Machine-learning estimates, not calculations

Crystal	Theory	Remark	Result
ScSe(100) on an AlO2H(100) substrate	ML-estimated r²SCAN+rVV10	this method failed a lab check: work of separation	work of separation per unit area 0.35 J/m²
Fm-3m Ir(100) on P42/nmc HfO2(001)	ML-estimated r²SCAN+rVV10	this method failed a lab check: work of separation	work of separation per unit area 1.66 J/m²
Pt(100) on a Li(100) substrate	ML-estimated r²SCAN+rVV10	-	work of separation per unit area 4.08 J/m²
CuAl(10-1) on a Ca(111) substrate	ML-estimated r²SCAN+rVV10	-	work of separation per unit area 2.14 J/m²
SrPd2(111) on a GdScO3(110) substrate	ML-estimated r²SCAN+rVV10	this method failed a lab check: work of separation	work of separation per unit area 1.64 J/m²
K2O(111) on a BeTe(111)B substrate	ML-estimated r²SCAN+rVV10	-	work of separation per unit area 1.29 J/m²
YCu5(0001) on a V2AlC(0001) substrate	ML-estimated r²SCAN+rVV10	-	work of separation per unit area 4.55 J/m²
NbAs(103) on a CoPt(100) substrate	ML-estimated r²SCAN+rVV10	-	work of separation per unit area 2.99 J/m²
CuAu(101)/β-gallia-type Ga2O3(100) interface	ML-estimated r²SCAN+rVV10	this method failed a lab check: a work of adhesion's change between two substrates	interface separation energy 0.81 J/m²
Pm-3m Ti3AlC(100) on Fm-3m PbS(110)	ML-estimated r²SCAN+rVV10	this method failed a lab check: work of separation	work of separation per unit area 1.89 J/m²
Pm-3m LaB6(111) on P63/mmc WSe2(0001)	ML-estimated r²SCAN+rVV10	this method failed a lab check: work of separation	work of separation per unit area 0.44 J/m²
P4/mmm CoPt(001) on P63/mmc Re(10-11)	ML-estimated r²SCAN+rVV10	-	work of separation per unit area 5.75 J/m²
Ti5Si4(101) on a NbAs(001) substrate	ML-estimated r²SCAN+rVV10	-	work of separation per unit area 4.04 J/m²
NbC(100) on a LaCu2(0001) substrate	ML-estimated r²SCAN+rVV10	-	work of separation per unit area 2.17 J/m²
Ca(111) on a ZrTe(10-10) substrate	ML-estimated r²SCAN+rVV10	-	work of separation per unit area 1.33 J/m²
I4/mmm VNi3(112) on Pmmn Cu3Ge(001)	ML-estimated r²SCAN+rVV10	-	work of separation per unit area 3.78 J/m²
tetragonal ZrO2(101) on a Ge2As2Te5(0001) substrate	ML-estimated r²SCAN+rVV10	-	work of separation per unit area 0.33 J/m²
P213 FeSi(100) on P212121 Ag2SiO3(001)	ML-estimated r²SCAN+rVV10	-	work of separation per unit area 2.34 J/m²
Ho(0001) on a NbB(010) substrate	ML-estimated r²SCAN+rVV10	-	work of separation per unit area 3.72 J/m²
Ni(110) on a Li3NbO4(110) substrate	ML-estimated r²SCAN+rVV10	this method failed a lab check: work of separation	work of separation per unit area 1.13 J/m²
TeO2(101) on a RbCl(100) substrate	ML-estimated r²SCAN+rVV10	-	work of separation per unit area 0.41 J/m²
Co2FeAl(111) on an Au(111) substrate	ML-estimated r²SCAN+rVV10	-	work of separation per unit area 3.13 J/m²
Ta2N(10-10) on a HfSi2(001) substrate	ML-estimated r²SCAN+rVV10	-	work of separation per unit area 3.32 J/m²
HfTe3(001) on a La2O2Se(01-11) substrate	ML-estimated r²SCAN+rVV10	this method failed a lab check: work of separation	work of separation per unit area 0.55 J/m²
I4/mcm Nb5Ge3(101) on P42/mnm TaO2(101)	ML-estimated r²SCAN+rVV10	-	work of separation per unit area 2.95 J/m²
P63/mmc Ti2AlC(0001) on C2/c CaAl4O7(100)	ML-estimated r²SCAN+rVV10	this method failed a lab check: work of separation	work of separation per unit area 2.3 J/m²
Ti5Si4(101) on a V3Ge(100) substrate	ML-estimated r²SCAN+rVV10	-	work of separation per unit area 3.89 J/m²
P4/mmm MnGa(001) on Pm-3m SrTiO3(100)	ML-estimated r²SCAN+rVV10	this method failed a lab check: work of separation	work of separation per unit area 2.52 J/m²
I4/mcm Hf2Ge(211) on Pm-3m HfRu(110)	ML-estimated r²SCAN+rVV10	-	work of separation per unit area 3.96 J/m²
Au(100) on a ScGe(111) substrate	ML-estimated r²SCAN+rVV10	-	work of separation per unit area 2.33 J/m²
LaH2(110) on a Zr(0001) substrate	ML-estimated r²SCAN+rVV10	-	work of separation per unit area 1.84 J/m²
KMgF3(100) on a La2O2Te(102) substrate	ML-estimated r²SCAN+rVV10	-	work of separation per unit area 1.01 J/m²